Predictions of a model fitted to DFT for materials that may not exist (not simulated directly).

Ca35MnO36 in P3m1 was studied in ML-r²SCAN, without spin-orbit coupling, averaged at 300 K, over all directions, where its mean hole effective mass mh* equals 36 mₑ.
Within ML-r²SCAN, CaAlGa3O7 in Cmme (temperature: 300 K) is found to have an isotopically pure lattice thermal conductivity of 2.65 W/mK.
RuAl(110) on GeO2(110) (rutile structure) was studied in ML-r²SCAN+rVV10 with HSE06 band edges, where its Ec − EF at the interface equals 0.80 eV.
A dilute Mn solute in Re in P63/mmc was studied in ML-r²SCAN, where its dissolution energy from the elemental solute equals 0.22 eV.
Within ML-r²SCAN with HSE06's shift, GaSb glass (atomic ratio Ga:Sb = 24:76) (remark: a learned potential made the glass; this method failed a lab check) is found to have an estimated Tauc gap of 0.40 eV.
The (110) surface of ZrZnAl2 in P4/mmm was studied in ML-r²SCAN+rVV10, where its surface formation energy equals 2.04 J/m².
BaSr2LaIn4 in R-3m was studied in ML-r²SCAN, where its plasma frequency equals 3.83 eV.
Within ML-r²SCAN and r²SCAN+rVV10, MgCaTe2 in R-3m is found to have an εs of 14.8.